Sn4Au4Hf3 [Cm] (at 300 K) was studied in ML-r²SCAN, where its isotopically pure lattice thermal conductivity equals 5.0 W/(m K).

CdTh2P2O2 [P-4m2] (at 300 K) was studied in ML-r²SCAN, where its isotopically pure lattice thermal conductivity equals 7.2 W/(m K).

PdAgCs3Cl8 [C2] (at 300 K) was studied in ML-r²SCAN+rVV10, where its isotopically pure lattice thermal conductivity equals 0.41 W/(m K).

ZnSiSb2 [I-42d] (at 300 K) was studied in ML-r²SCAN+rVV10, where its isotopically pure lattice thermal conductivity equals 22.8 W/(m K).